Estimates for ideal, clean interfaces

- Im-3m Ir3Ge7(100) on F-43m CuI(100): ML-r2SCAN+rVV10 (remark: this method failed a lab check: work of separation) ideal work of separation 1 J/m²
- YH2(111) [Fm-3m] deposited on Ag3Sn(001) [Pmmn]: ML-r2SCAN+rVV10 ideal work of separation 1.42 J/m²
- P42/mnm GeO2(100) on P42/ncm AuI(001): ML-r2SCAN+rVV10 ideal work of separation 0.21 J/m²
- R3m KBrO3(11-20) on P42/nmc HfO2(101): ML-r2SCAN+rVV10 ideal work of separation 0.59 J/m²